Approximate values from a learned model for possibly hypothetical materials (not simulated directly).

Ag2FeCrO4 [P-3m1] / ML-r2SCAN+U shifted to the HSE06 gap / n (E ∥ c, λ = 589 nm) 2.63
Pt3Sn(111) on GaPO4(01−12) (berlinite structure) / ML-r2SCAN+rVV10 (remark: this method failed a lab check) / equilibrium wetting angle θ_eq 122 °
Sr2Ca2Ho2InSnTe8 [P-1] / ML-r2SCAN+rVV10 / splitting of the top two valence bands 0.653 eV
CuGa3P2Se2 [C2], evaluated at temperature T = 300 K / ML-r2SCAN+rVV10 / median speed of heat-carrying phonons 2.62 km/s